Estimated by a model fitted to DFT

4H-SiC in P63mc, B on C's site next to Ge on C's site by surrogate HSE06 → binding energy of the complex (energy cost of separating the pair) for neutral pair from neutral constituents 0.64 eV
β-Si3N4, Si_N-Li_i complex by ML-estimated HSE06 → binding energy of the complex (energy cost of separating the pair) for Si_N^- + Li_i^- ⇌ (Si_N–Li_i)^2- 0.56 eV
anatase TiO2, Al_Ti-La_Ti complex by ML-predicted HSE06 → binding energy of the complex (energy cost of separating the pair) for neutral pair from neutral constituents 0.93 eV
zircon-type HfSiO4, Al_Hf-Cu_Si complex by ML-predicted HSE06 → binding energy of the complex (energy cost of separating the pair) for Al_Hf^0 + Cu_Si^+ ⇌ (Al_Hf–Cu_Si)^+ 0.96 eV
zinc-blende CdTe in F-43m, Li on Cd's site next to Si on Cd's site by ML-predicted HSE06 → binding energy of the complex (energy cost of separating the pair) for Fermi energy at the valence band edge 0.61 eV
rutile GeO2 in P42/mnm, No. 136, Cl_O-V_Ge complex by surrogate HSE06 → binding energy of the complex (energy cost of separating the pair) for neutral pair from neutral constituents 4.81 eV
wurtzite ZnO in P63mc, Cl on O's site next to Si on O's site by ML-estimated HSE06 → binding energy of the complex (energy cost of separating the pair) for Cl_O^+ + Si_O^4+ ⇌ (Cl_O–Si_O)^5+ -1.37 eV
A-La2O3, N_O-Ta_La complex by ML-predicted HSE06 → binding energy of the complex (energy cost of separating the pair) for neutral pair from neutral constituents 2.84 eV
zinc-blende Si0.5Ge0.5 in F-43m, No. 216, Zn_Si-Cu_i complex, ordered alloy by ML-estimated HSE06 → binding energy of the complex (energy cost of separating the pair) for Zn_Si^2- + Cu_i^+ ⇌ (Zn_Si–Cu_i)^- 0.98 eV
alpha-quartz SiO2 in P3221, Al on Si's site next to interstitial Li by estimated HSE06 → binding energy of the complex (energy cost of separating the pair) for Al_Si^- + Li_i^+ ⇌ (Al_Si–Li_i)^0 1.28 eV
zinc-blende GaAs in F-43m, No. 216, F_As-K_i complex by surrogate HSE06 → binding energy of the complex (energy cost of separating the pair) for F_As^2+ + K_i^+ ⇌ (F_As–K_i)^3+ -0.25 eV
baddeleyite (ZrO2), Mo_Zr-W_Zr complex by estimated HSE06 → binding energy of the complex (energy cost of separating the pair) for Mo_Zr^2+ + W_Zr^2+ ⇌ (Mo_Zr–W_Zr)^4+ -0.44 eV
sphalerite ZnSe, Cr_i-O_i complex by surrogate HSE06 → binding energy of the complex (energy cost of separating the pair) for Cr_i^2+ + O_i^0 ⇌ (Cr_i–O_i)^2+ 0.41 eV
bixbyite In2O3, V_In-Be_i complex by ML-HSE06 → binding energy of the complex (energy cost of separating the pair) for Fermi energy at mid-gap 1.92 eV
alpha-Al2O3 in R-3c, Si on Al's site next to Ta on Al's site by surrogate HSE06 → binding energy of the complex (energy cost of separating the pair) for Si_Al^- + Ta_Al^0 ⇌ (Si_Al–Ta_Al)^- 1.77 eV
fluorite CaF2, C_F-S_F complex by estimated HSE06 → binding energy of the complex (energy cost of separating the pair) for C_F^5+ + S_F^+ ⇌ (C_F–S_F)^6+ 0.65 eV